Neural-network predictions (not first-principles results)

Compound	Space group	Method	Conduction spin splitting [meV]
SiTeSe	P21/c, monoclinic	ML-r2SCAN + spin-orbit coupling	0.0
Ge17H15FO3S	P-1, triclinic	ML-r2SCAN + spin-orbit coupling	0.0
BaAlH4F	Pmna, orthorhombic	ML-r2SCAN + spin-orbit coupling	0.0
SrSnN2	I-42d	ML-r2SCAN + spin-orbit coupling	0.0
zinc orthoborate	Pnnm, orthorhombic	ML-r2SCAN + spin-orbit coupling	0.0
RuSeO	P213, cubic	ML-r2SCAN + spin-orbit coupling	1.7
SrB2C2	I4/mcm, tetragonal	ML-r2SCAN + spin-orbit coupling	0.0
CsH5As2O6	C2/c	ML-r2SCAN + spin-orbit coupling	0.0
RbNaV2S6	C2/c, monoclinic	ML-r2SCAN + spin-orbit coupling	0.0
LiSr2AtO6	Fm-3m, cubic	ML-r2SCAN + spin-orbit coupling	0.0
C18H20Ag2N4O6S2	P-1, triclinic	ML-r2SCAN + spin-orbit coupling	0.0
MgN4O11	Cmce, orthorhombic	ML-r2SCAN + spin-orbit coupling	0.0
BaAl4Se7	Pmn21, orthorhombic	ML-r2SCAN + spin-orbit coupling	0.1
InSbO3	R-3c, rhombohedral	ML-r2SCAN + spin-orbit coupling	0.0
TlSr2In2F11	C2, monoclinic	ML-r2SCAN + spin-orbit coupling	4.4
Ra2CaTe3	P-3m1, trigonal	ML-r2SCAN + spin-orbit coupling	0.0